crystal	theory	remark	work of separation [J/m²]
bcc Li(110) grown on orthorhombic TiSi(110)	ML-r2SCAN+rVV10	this method failed a lab check	1.80